# ML estimates for materials that may not exist (not first-principles results)

crystal; symmetry; theory; ħω_p [eV]
La6Ag13Te2Au8; P-1; ML-DFT-r2SCAN; 2.66
tetragonal hafnium titanium palladium carbide (Hf4TiPd2C6); P4_2/mcm; ML-DFT-r2SCAN; 3.49
orthorhombic strontium palladium zinc silicide (SrPdZn2Si); Imm2; ML-DFT-r2SCAN; 5.14
rhombohedral ordered Mg1.5Zn3.5Al; R-3m; ML-DFT-r2SCAN; 6.05
Al6AgAu5; Cmmm; ML-DFT-r2SCAN; 7.00
monoclinic lanthanum iridium silicide (La3Ir3Si); C2/m; ML-DFT-r2SCAN; 2.41
Ca2Zn3AlSi4; P-4m2; ML-DFT-r2SCAN; 5.02
Co6Pd2PtC2O; P4/mmm; ML-DFT-r2SCAN; 2.94